Estimates for ideal, clean interfaces

I4/mmm Sm2O2Te (103)/F-43m GaAs (110) stack by ML-estimated r²SCAN+rVV10 => interfacial work of separation 0.62 J m-2
Cmce Bi2TeO6 (110)/C2/c CaAl4O7 (100) stack by ML-estimated r²SCAN+rVV10 => interfacial work of separation 2.4 J m-2